Surrogate-model predictions

{"compound": "I-42d MgGeAs2(001) on F-43m ZnTe(110)", "method": "ML-r2SCAN+rVV10", "work of separation [J/m²]": 0.72}
{"compound": "Cmcm SrSn(001) on Pmn21 Cu2CdGeS4(010)", "method": "ML-r2SCAN+rVV10", "remark": "this method failed a lab check: work of separation", "work of separation [J/m²]": 0.85}